# Machine-learning estimates for real and hypothetical materials (not first-principles results)

crystal; symmetry; theory; lowest plasma frequency ωp [eV]
Au₅B₂Ca₂Ga; P4/mbm, #127; ML-r2SCAN; 4.21
Sc2Pt4InGe; Amm2; ML-r2SCAN; 2.30
In₈La₁₂Ni₅Te₁₅; P3̄m1, #164; ML-r2SCAN+rVV10; 0.51
C₂OPr₆Y₂; P4mm, #99; ML-r2SCAN; 1.45
B₂Ge₁₀In₃Sc₁₅Se₂₀; I4/m, #87; ML-r2SCAN+rVV10; 0.82
GaRh₂Zr; I4/mmm, #139; ML-r2SCAN; 1.88
Y3Rh5Ga2; Imm2; ML-r2SCAN; 2.47
Y2CrMg3; Pmm2; ML-r2SCAN; 2.31
Fe2CuNiPt3; P4/mmm; ML-r2SCAN; 5.43
Pt₂Sr₂Zn; Immm, #71; ML-r2SCAN; 3.59
MgNi3Ir3Au11; I4mm; ML-r2SCAN; 3.17
CuF₂Ni; R3̄m, #166; ML-r2SCAN+U; 0.22
La₂LiPd₂SrZn₂; Cmcm, #63; ML-r2SCAN; 2.39
Au₃PdRhSr; P6̄m2, #187; ML-r2SCAN; 3.48
CrMn₄Np₃Te₁₇; R3̄m, #166; ML-r2SCAN; 1.70
InMn; P4/mmm, #123; ML-r2SCAN; 3.26
Mg2InGa6; Immm; ML-r2SCAN; 4.34
FeY₂Zr; Pnma, #62; ML-r2SCAN; 1.29
Co₂GaY₂; Immm, #71; ML-r2SCAN; 2.17
AgBa₂Ga₄Pd₃; P4̄m2, #115; ML-r2SCAN; 3.12
Au₃Sc₅Zn; P6₃/mcm, #193; ML-r2SCAN; 2.01
O₅Sb₃Si₁₅Ta₂; P3m1, #156; ML-r2SCAN; 0.19
Mg2Zn3In; P4/mmm; ML-r2SCAN; 7.97
Sr6WAu2; Pnnm; ML-r2SCAN; 1.31